Estimated by a model fitted to DFT

According to surrogate HSE06 hybrid DFT, Sb on C's site next to interstitial F in 4H-SiC (P63mc) (remark: shallow levels aren't counted) has a (+1/0) defect level below the bottom of the conduction band of 2.51 eV.

At the ML-r2SCAN meta-GGA level, interstitial Ru diffusion in Al2O3 (No. 12) (θ-phase, q=+3) shows a migration barrier of 1.23 eV.

According to ML-estimated r2SCAN meta-GGA, interstitial Se diffusion in InP (No. 216) (zinc-blende, q=+1) has a migration barrier of 1.11 eV.

According to ML-estimated HSE06 hybrid DFT, Si on Hf's site next to interstitial Fe in HfO2 (Pca21) has a binding energy Eb (> 0 is attractive) for Si_Hf (q = -2) + Fe_i (q = 0) ⇌ (Si_Hf-Fe_i) (q = -2) of 1.06 eV.